BaLa$_2$ZnS$_5$ (space group I4/mcm, no. 140), silver dopant on a zinc site; ML-r2SCAN with HSE06 band edges (remark: further charges may be stable); charge-state transition level (-/0) referenced to the VBM: 0.51 eV
Rh$_2$Ge$_3$Se$_3$ (space group R$\bar{3}$, no. 148), nitrogen dopant on a selenium site; ML-HSE (remark: further charges may be stable); charge-state transition level (-/0) referenced to the VBM: 0.03 eV
MoTe$_2$ (space group P$\bar{6}$m2, no. 187), niobium dopant on a molybdenum site; ML-r2SCAN+rVV10 with HSE06 band edges (remark: further charges may be stable); charge-state transition level (-/0) referenced to the VBM: 0.19 eV
YTaO4 (space group C2/c), Y on Ta's site; ML-HSE (remark: further charges may be stable); charge-state transition level (-/0) referenced to the VBM: 0.89 eV
As$_2$S$_3$ (space group P2$_1$/c, no. 14), oxygen dopant on an arsenic site; ML-HSE (remark: further charges may be stable); charge-state transition level (-/0) referenced to the VBM: 1.30 eV
Zn$_2$V$_2$O$_7$ (space group P2$_1$/c, no. 14), nitrogen dopant on an oxygen site; ML-HSE (remark: further charges may be stable); charge-state transition level (-/0) referenced to the VBM: 1.82 eV
SnSe2 (space group Ibam), Sb on Sn's site; ML-HSE (remark: further charges may be stable); charge-state transition level (-/0) referenced to the VBM: 1.36 eV
CuInO$_2$ (space group R$\bar{3}$m, no. 166), carbon dopant on an oxygen site; ML-r2SCAN with HSE06 band edges (remark: further charges may be stable); charge-state transition level (-/0) referenced to the VBM: 1.17 eV
CdBeS2 (space group Pna21), Si on Be's site; ML-r2SCAN with HSE06 band edges (remark: further charges may be stable); charge-state transition level (-/0) referenced to the VBM: 3.45 eV
AgMg$_2$AlSe$_4$ (space group I$\bar{4}$2m, no. 121), boron dopant on an aluminum site; ML-r2SCAN+rVV10 with HSE06 band edges (remark: further charges may be stable); charge-state transition level (-/0) referenced to the VBM: 2.91 eV
Ga2S3 (space group Pccn), Fe on Ga's site; ML-HSE (remark: further charges may be stable); charge-state transition level (-/0) referenced to the VBM: 1.27 eV
CsRb2AcF6 (space group C2/m), Cs vacancy; ML-r2SCAN with HSE06 band edges (remark: further charges may be stable); charge-state transition level (-/0) referenced to the VBM: 2.34 eV
Mg$_2$SiO$_4$ (space group Imma, no. 74), nitrogen dopant on an oxygen site; ML-r2SCAN with HSE06 band edges (remark: further charges may be stable); charge-state transition level (-/0) referenced to the VBM: 3.03 eV
Li$_4$P$_2$S$_6$ (space group P$\bar{3}$m1, no. 164), bromine dopant on a sulfur site; ML-r2SCAN with HSE06 band edges (remark: further charges may be stable); charge-state transition level (-/0) referenced to the VBM: 2.18 eV
CdS (space group F$\bar{4}$3m, no. 216), nitrogen dopant on a sulfur site; ML-r2SCAN with HSE06 band edges (remark: further charges may be stable); charge-state transition level (-/0) referenced to the VBM: 0.67 eV
Y$_3$InS$_6$ (space group Cmc2$_1$, no. 36), antisite indium on the sulfur sublattice; ML-r2SCAN with HSE06 band edges (remark: further charges may be stable); charge-state transition level (-/0) referenced to the VBM: 2.36 eV
LaV$_2$O$_6$(BrO$_3$) (space group Pbcm, no. 57), oxygen vacancy; ML-r2SCAN with HSE06 band edges (remark: further charges may be stable); charge-state transition level (-/0) referenced to the VBM: 3.02 eV
BeSe (space group F$\bar{4}$3m, no. 216), nitrogen dopant on a selenium site; ML-r2SCAN with HSE06 band edges (remark: further charges may be stable); charge-state transition level (-/0) referenced to the VBM: 0.20 eV
KCu$_2$NbSe$_4$ (space group Ama2, no. 40), antisite niobium on the copper sublattice; ML-r2SCAN+rVV10 with HSE06 band edges (remark: further charges may be stable); charge-state transition level (-/0) referenced to the VBM: 1.84 eV
Ag$_2$HgGeTe$_2$S$_2$ (space group C2, no. 5), nickel dopant on a germanium site; ML-HSE (remark: further charges may be stable); charge-state transition level (-/0) referenced to the VBM: 0.22 eV
β-TeO$_3$, praseodymium dopant on a tellurium site; ML-HSE (remark: further charges may be stable; 4f levels left out); charge-state transition level (-/0) referenced to the VBM: 1.27 eV
Mg$_2$GaSbO$_4$ (space group Pmn2$_1$, no. 31), germanium dopant on an antimony site; ML-HSE (remark: further charges may be stable); charge-state transition level (-/0) referenced to the VBM: 1.28 eV
Na$_6$Ho(BSe$_3$)$_3$ (space group P2$_1$/c, no. 14), selenium vacancy; ML-HSE (remark: further charges may be stable; 4f levels left out); charge-state transition level (-/0) referenced to the VBM: 2.77 eV
Li$_3$TeF (space group Pm$\bar{3}$m, no. 221), lithium vacancy; ML-DD-RSH-CAM (remark: further charges may be stable); charge-state transition level (-/0) referenced to the VBM: 0.39 eV
ZnSiO$_3$ (space group C2/c, no. 15), lithium dopant on a zinc site; ML-r2SCAN with HSE06 band edges (remark: further charges may be stable); charge-state transition level (-/0) referenced to the VBM: 1.56 eV
olivine-type Mg$_2$GeS$_4$, copper dopant on a magnesium site; ML-HSE (remark: further charges may be stable); charge-state transition level (-/0) referenced to the VBM: 1.66 eV
Y3CuGeS7 (space group P63), Sb on Ge's site; ML-r2SCAN with HSE06 band edges (remark: further charges may be stable); charge-state transition level (-/0) referenced to the VBM: 1.71 eV
BaAg$_2$SnSe$_4$ (space group I222, no. 23), nitrogen dopant on a selenium site; ML-HSE (remark: further charges may be stable); charge-state transition level (-/0) referenced to the VBM: 0.00 eV
CaAgSeF (space group P4/nmm, no. 129), silver vacancy; ML-HSE (remark: further charges may be stable); charge-state transition level (-/0) referenced to the VBM: 0.02 eV
ordered CuGa$_{0.5}$Al$_{0.5}$Te$_2$ (space group I$\bar{4}$, no. 82), magnesium dopant on a gallium site; ML-DD-RSH-CAM (remark: further charges may be stable); charge-state transition level (-/0) referenced to the VBM: 0.02 eV
trigonal K$_2$GeF$_6$, oxygen dopant on a fluorine site; ML-HSE (remark: further charges may be stable); charge-state transition level (-/0) referenced to the VBM: 4.79 eV
ordered CaYAgTe$_{1.5}$Se$_{1.5}$ (space group Cmcm, no. 63), tellurium self-interstitial; ML-r2SCAN+rVV10 with HSE06 band edges (remark: further charges may be stable); charge-state transition level (-/0) referenced to the VBM: 1.23 eV